# A fitted model's guesses for materials that may not exist (not calculations)

ML-HSE06+D3 gives Be2STe in I-42d a formation energy of -0.75 eV per atom.
ML-r2SCAN+rVV10 gives MgIn2GeAs4 in I-42m a mean lattice thermal conductivity with one isotope of each element at 300 K by the Boltzmann equation in r2SCAN of 12.6 W/(m K).
ML-PBEsol predicts that Ti4B2N in C2/m has a formation energy of -1.11 eV per atom.
ML-r2SCAN predicts that SrLa (0001) in #187 has an adsorption energy of H by r2SCAN of -0.91 eV.
ML-HSE06 gives Ga on Zn's site in ZnGa2GeAs4 in I-42m (remark: further charges may be stable) a transition level above valence band (+1/0) of 1.16 eV.
ML-r2SCAN predicts that Pd2AsO4 in P-1 has a predicted band gap of 0.00 eV.
ML-r2SCAN gives MnRu3Si4 in #229 a resistivity at 300 K of 11.0 μΩ cm.
ML-r2SCAN gives a neutral Al vacancy in Al2C in #14 (Al-rich conditions) a formation energy of 1.98 eV.